- Li(110) in contact with brookite-type TiO$_2$(110): ML-r2SCAN+rVV10 (remark: this method failed a lab check) interfacial work of separation 2.12 J/m²
- Ga(010) in contact with SnO(001): ML-r2SCAN+rVV10 (remark: this method failed a lab check) interfacial work of separation 0.79 J/m²
- Al(111) in contact with WB(112): ML-r2SCAN+rVV10 (remark: this method failed a lab check) interfacial work of separation 2.88 J/m²
- Co(0001) in contact with V-terminated V$_3$Si(111): ML-r2SCAN+rVV10 (remark: this method failed a lab check) interfacial work of separation 4.24 J/m²
- Mg(0001) in contact with MoO$_2$(010): ML-r2SCAN+rVV10 (remark: this method failed a lab check) interfacial work of separation 2.18 J/m²
- Pb(111) in contact with SrHfO$_3$(001): ML-r2SCAN+rVV10 (remark: this method failed a lab check) interfacial work of separation 0.59 J/m²
- Li(110) on ZrO2(100) (polar orthorhombic hafnia structure): ML-r2SCAN+rVV10 (remark: this method failed a lab check) interfacial work of separation 1.57 J/m²
- Ni(001) on NaF(110) (rock salt structure): ML-r2SCAN+rVV10 (remark: this method failed a lab check) interfacial work of separation 0.76 J/m²
- CuAu(101) in contact with Mo$_2$B(101): ML-r2SCAN+rVV10 (remark: this method failed a lab check) interfacial work of separation 3.46 J/m²
- Ni(111) in contact with RuB$_2$(110): ML-r2SCAN+rVV10 (remark: this method failed a lab check) interfacial work of separation 4.37 J/m²
- RuAl(110) in contact with Ta-terminated Ta$_2$N(0001): ML-r2SCAN+rVV10 (remark: this method failed a lab check) interfacial work of separation 5.53 J/m²
- Cu(111) on Pt2Si(101) (ThH2 structure): ML-r2SCAN+rVV10 (remark: this method failed a lab check) interfacial work of separation 2.87 J/m²